A fitted model's guesses for materials that may not exist (not calculations).

compound	symmetry	theory	onset of direct absorption at 10 per μm [eV]
RbMgScF6	Imma	ML-r2SCAN shifted to the HSE06 gap	9.28
NaTl₂MgCl₆	P1	ML-r2SCAN shifted to the HSE06 gap	2.41
C₃H₈ClNO₄	P2₁/c	ML-r2SCAN+rVV10 shifted to the HSE06 gap	8.47
Sr₂Cu₂CoGaO₇	Ima2	ML-r2SCAN+U shifted to the HSE06 gap	3.19
CsAg₂NbS₄	Ama2	ML-r2SCAN+rVV10 shifted to the HSE06 gap	3.20
YTm₃As₄	P2/c	ML-r2SCAN shifted to the HSE06 gap	1.42
Ag₅Na₂F₁₂	C2/m	ML-r2SCAN shifted to the HSE06 gap	2.20
NaRb2VCl6	P21	ML-r2SCAN+U+rVV10 shifted to the HSE06 gap	4.65